Surrogate-model predictions

With ML-predicted r2SCAN, we obtain for Cu in interstitial configuration in charge state -1 in monoclinic HfO2 a kinetic barrier to long-range diffusion of 2.04 eV. With ML-predicted HSE06, we obtain for Sb in place of one Si atom beside Ag replacing a Si atom in silicon a binding energy (positive if they attract) (Fermi level at the conduction band's bottom) of 1.09 eV. Calculations on the V_Si-F_i complex in 3C-SiC with ML-predicted HSE06 yield a pair binding energy (v_Si(0) + F_i(-1) → v_Si–F_i(-1)) of 2.61 eV. With estimated HSE06, we obtain for the Hf_Ga substitutional defect with the Al_Ga substitutional defect as its nearest neighbour in wurtzite GaN in P63mc a E_B (neutral) of 0.02 eV. Calculations on F on O's site next to interstitial K in monoclinic ZrO2 with ML-HSE06 yield a complex binding energy, F_O(0) + K_i(0) → F_O–K_i(0) of 0.43 eV. Calculations on an extra, interstitial Cu atom beside Ti substituting for Al in alpha-Al2O3 in R-3c with surrogate HSE06 (remark: shallow levels aren't counted) yield a 0/-2 thermodynamic level (from VBM) of 7.6 eV.